At the ML-DFT-r2SCAN level, the Si(001)–RhO2 interface, with La segregation shows an energy per unit interface area of -5.16 J/m^2.
According to ML-DFT-r2SCAN, the AlGaN2(000-1)–NiSi2 interface has an energy per unit interface area of 1.14 J/m^2.